Estimated by a model fitted to DFT

compound  theory  interface separation energy [J/m^2]
film of ZnCO₃(10-14) (R-3c) on AlF₃(01-12) (R-3c)  estimated r2SCAN+rVV10  0.79
film of W₂C(101) (Pbcn) on YPt₃(111) (Pm-3m)  estimated r2SCAN+rVV10  3.74
film of CsHgF₃(100) (Pm-3m) on Tm₂O₂S(0001) (P-3m1)  estimated r2SCAN+rVV10  1.13
film of NiS(11-20) (R3m) on TaNi₃(001) (Pmmn)  estimated r2SCAN+rVV10  2.72